Estimates from a network trained on simulations for known or invented materials (not first-principles results)

Crystal & Symmetry & System & Theory & Result \\
\hline
(100)-oriented CaNbO₃ surface & Pm3̄m & - & ML-RPBE & DFT-RPBE adsorption energy E_ads of H -0.37 eV \\
V2W2AlC3 & P63/mmc & (0001) surface & ML-RPBE & DFT-RPBE adsorption energy E_ads of O -1.60 eV \\
(100)-oriented GaAl₄As₅ surface & Imm2 & - & ML-r2SCAN & CH₃ adsorption energy (r2SCAN) 0.87 eV \\
Ni3Sn2S2 & R-3m & (10-14) surface & ML-RPBE & ΔE_CO* (RPBE) -0.97 eV \\
(102)-oriented Fe₃GaAl₂ surface & P4/mmm & - & ML-RPBE & DFT-RPBE adsorption energy E_ads of N -0.64 eV \\
(100)-oriented Sc₇N₈ surface & P1̄ & - & ML-r2SCAN & sulfur adsorption energy calculated with the r²SCAN functional -1.51 eV \\
Mg2GeP2Se & I-4m2 & (103) surface & an ML model of the study of adsorption in HSE06 (starting from r²SCAN's structures) & adsorption energy E_ads of H at the HSE06 level -0.15 eV \\
(112̄0)-oriented Zr₉Re₄P surface & P6₃/mmc & - & ML-RPBE & ΔE_OH* (RPBE) -2.19 eV \\
(112)-oriented Fe₅Ir₂Ga surface & P4/mmm & - & ML-r2SCAN & oxygen adsorption energy calculated with the r²SCAN functional -0.70 eV \\
ErPt2Pb & Pnma & (211) surface & ML-r2SCAN & OOH adsorption energy (r2SCAN) 2.22 eV \\
Ni3Si & Pnma & (100) surface & ML-RPBE & DFT-RPBE adsorption energy E_ads of O 0.28 eV \\
(202̄5)-oriented Si₂Pt₂Sn surface & R3̄m & - & an ML model of the study of adsorption in HSE06 (starting from r²SCAN+rVV10's structures) & energy of adsorption of CO from the Heyd–Scuseria–Ernzerhof (HSE06) functional -0.60 eV \\